Machine-learning estimates for materials that may not exist.

ML-DFT (r2SCAN) run on Y2RuPd (Fm-3m), (210) surface finished: surface energy γ = 1.53 J/m2
ML-vdW-DF3-opt2 run on La5Ti5Pd7Au7 (R3) finished: formation energy = -0.62 eV atom⁻¹